Estimates, from a fitted model

# ML-estimated average atomic volume [Å³]; ML-estimated incompressibility [GPa]
cubic Cd3AlPt2 intermetallic (space group Fd-3m) 17.93 130
La4Cu3 intermetallic 27.0 38
NiPb intermetallic 18.41 100
KTeCl 33.2 18
FeH14C6NCl2Te5 15.31 13
Cs2HgGeS4 31.0 20
NaMnH8C2S2O6 11.00 26
monoclinic KAs3O8 (space group C2/c) 13.31 57
MnCo4Cd intermetallic 13.07 140
Li2Ge5H4S7 19.60 17
scandium nickel germanide ScNi2Ge 13.56 150
SrMg2Ga3 intermetallic 22.7 49
Na2ZnS2O6 13.12 43
AlY3 intermetallic 27.8 52
Ba3Nb6Ge4O26 14.21 80
EuAgSF 18.66 67
Cs3H12TlC12 14.11 11
potassium gold sulfide K3AuS 34.6 18
triclinic rubidium vanadium tungsten oxide RbV3W2O12 (space group P-1) 13.21 76
K2Hg3C8N8S8 20.6 11
Ta3Cu3Hf intermetallic 15.79 170
aluminum vanadium rhodium fluoride AlV4Rh3F24 12.51 26
Zn3TeSe2 24.3 61
AlCdAsS 23.4 70
thallium molybdenum sulfide Tl2Mo15S19 19.14 62
CaZr2P2SO9 14.08 90
HoTe2IO5 18.45 42
Sr2Ca3Ag6Br2F14 15.95 62
Pr3MnC2Br2 22.0 61
SrW2Ge2O11 13.45 79
BaGaGeF 22.0 55
Fe2NiP2H6O12 9.45 76